# Output of a DFT surrogate for possibly hypothetical materials (not calculations)

| Crystal | Space group | System | Method | Remark | E_form (E_F at midgap) [eV] |
|---|---|---|---|---|---|
| Ba3W2O9 | R-3c | interstitial H, in the growth that favours it most | ML-r2SCAN with HSE06 band edges | further charges may be stable | 0.53 |